Surrogate-model predictions

Si, vacancy-mediated Ru diffusion on the Si sublattice, q = -1 / surrogate HSE06 hybrid DFT / migration barrier: 1.58 eV
4H-SiC, substitutional Ba impurity at the C site complexed with a substitutional As impurity at the Si site / ML-predicted HSE06 hybrid DFT / E_b (energy cost of separating the pair) for Fermi energy at the valence band edge: -0.22 eV
theta-Al2O3 [C2/m], Na on Al's site next to S on O's site / ML-estimated HSE06 hybrid DFT / E_b (energy cost of separating the pair) for Fermi energy at the conduction band edge: 0.36 eV
wurtzite GaN [P63mc], Sc on Ga's site next to interstitial Cr / estimated HSE06 hybrid DFT / E_b (energy cost of separating the pair) for neutral defects: 0.41 eV
polar orthorhombic HfO2 [Pca2_1, No. 29], interstitial Fe atom complexed with a substitutional S impurity at the O site / surrogate HSE06 hybrid DFT (remark: shallow levels aren't counted) / (0/1+) charge transition level above the VBM: 3.59 eV
alpha-quartz SiO2 [P3221], C on Si's site next to interstitial Cr / ML-estimated HSE06 hybrid DFT (remark: shallow levels aren't counted) / (1-/0) charge transition level below the CBM: 1.21 eV
monoclinic ZrO2 [P2_1/c, No. 14], substitutional Ti impurity at the Zr site complexed with a substitutional Cd impurity at the Zr site / surrogate HSE06 hybrid DFT (remark: shallow levels aren't counted) / (0/1+) charge transition level above the VBM: 0.44 eV
GaAs, vacancy-mediated W diffusion on the Ga sublattice, q = -2 / ML-r2SCAN meta-GGA / migration barrier: 2.26 eV